Surrogate-model predictions

crystal & method & remark & interface separation energy [J/m2] \\
\hline
NdGaO3 (001) [Pnma]/GdScO3 (100) [Pnma] junction & ML-estimated r2SCAN+rVV10 & - & 3.15 \\
CoAl (110) [Pm-3m]/NaBr (100) [Fm-3m] junction & ML-estimated r2SCAN+rVV10 & this method failed a lab check: work of separation & 0.32 \\
I4/mcm Mo5Ge3(100) on I23 Bi12GeO20(100) & ML-estimated r2SCAN+rVV10 & this method failed a lab check: work of separation & 1.67 \\
LaVO4 (001) [P21/c]/BaTe (100) [Fm-3m] junction & ML-estimated r2SCAN+rVV10 & - & 0.68 \\